| formula | symmetry | system | theory | remark | result |
|---|---|---|---|---|---|
| CoNiZn2 | P4/mmm | neutral nickel vacancy (VNi), in the nickel-rich limit | ML-r²SCAN | - | formation energy 1.04 eV |
| ZrGe2 | Fddd | (100) surface | ML-LDA | - | work function Φ 4.33 eV |
| LaLu2B2Se2O10F3 | P2_1/m | - | ML-r²SCAN | - | formation energy -2.83 eV/atom |
| Li3AlO3 | R-3c | aluminum vacancy (VAl) | ML-r2SCAN with HSE06 band edges | further charges may be stable | (+/0) defect level above the top of the valence band 1.22 eV |
| Sc2(CN2)3 | R-3c | - | ML-r²SCAN | without LO-TO splitting | ω_max(Γ) 2193 1/cm |
| platinum(111)/titanium monosilicide (210) (FeB type) | - | - | ML-r2SCAN+rVV10 | this method failed a lab check | work of separation W_sep 4.55 J/m² |
| CdSiAg4SnSe7 | P-43m | (210) slab | ML-r2SCAN+rVV10 | - | ionization potential 5.44 eV |
| Co4Nb5O15 | C2/c | neutral oxygen vacancy (VO), in the oxygen-rich limit | ML-r²SCAN | - | formation energy 4.92 eV |
| InGaN (25% In)/AlGaN (93.75% Al) heterostructure, pseudomorphic on GaN(10−10) | - | - | ML-HSE06 + SOC | this method failed a lab check | CBM of Al0.9375Ga0.0625N relative to In0.25Ga0.75N 1.62 eV |
| Pmc21 InGaN2(110) [wurtzite (10-10)] on P-3m1 Ag2BaS2(10-11) | - | - | ML-r2SCAN+rVV10 | this method failed a lab check | work of separation W_sep 1.06 J/m² |
| In3GaAs4 | P-43m | mercury at an interstitial site (Hg_i) | an ML model of the study of a defect (r2SCAN+rVV10, against HSE06's band edges) | further charges may be stable | E_f(defect) at EF = (EV + EC)/2 for the most favorable chemical potentials 1.77 eV |
| Pbcn bismuth vanadate (010)/Cmc2_1 Zn2PN3(100) | - | - | ML-r2SCAN+rVV10 | this method failed a lab check | work of separation W_sep 1.13 J/m² |
| Sc2Co6B | I4/mmm | (112) slab | ML-r²SCAN | - | surface energy 2.25 J/m² |
| Y4Mg3Sc2Ge3Ir | C2/m | - | ML-r²SCAN | - | ωp 1.85 eV |
| Co amorphous alloy (mass density 3.149 g cm⁻³) | - | - | ML-r2SCAN+rVV10 | a learned potential made the glass | energy of formation ΔEf 0.33 eV/atom |
| As2Te3 | R-3m | tellurium vacancy (V_Te) diffusion, ion charge: -2, path: the easiest | ML-r2SCAN+rVV10 on a learned potential's paths | - | E_mig 0.72 eV |
| TiSiO3 | C2/m | - | ML-HSE | - | predicted energy band gap 1.57 eV |
| InFeAg3Te3As3O21 | P-1 | - | ML-r²SCAN | - | ε∞ 4.47 |
| PbHf0.25Ti0.75O3/strontium stannate heterostructure, pseudomorphic on Ca0.5Pb0.5Zr0.75Ti0.25O3(001) | - | - | an ML model of a dielectric-dependent hybrid + SOC | this method failed a lab check | CBM of SrSnO3 relative to PbHf0.25Ti0.75O3 0.30 eV |
| Na2MgSiS4 | I-42m | (102) surface, from the bulk band edges | ML-r2SCAN+rVV10 | - | ionization potential 5.56 eV |
| As21Ge10Sc69 amorphous alloy | - | - | ML-r²SCAN | a learned potential made the glass | zero-frequency dielectric constant 17.2 |
| RbAl11Se17 | P6_3/mmc | - | ML-r²SCAN | without LO-TO splitting | ω_max(Γ) 439 1/cm |
| CsNaAg2Po2 | P-3m1 | sodium self-interstitial (Na_i) | ML-HSE | further charges may be stable | (+/0) defect level above the top of the valence band 0.57 eV |
| amorphous Al35Hf34Sn31 oxide | - | - | ML-r²SCAN | a learned potential made the glass | zero-frequency dielectric constant 14.0 |